# A fitted model's guesses (not calculations)

* β-Al$_{0.75}$In$_{0.5}$Ga$_{0.75}$O$_3$/β-AlIn$_{0.25}$Ga$_{0.75}$O$_3$ heterojunction on a ($\bar{2}$01) β-Ga$_2$O$_3$ substrate: an ML model of a dielectric-dependent hybrid+SOC (remark: this method failed a lab check) electron barrier from the first layer into the second 0.4 eV
* Zr6Sb2S (space group P-62m): ML-r2SCAN bulk modulus 124 GPa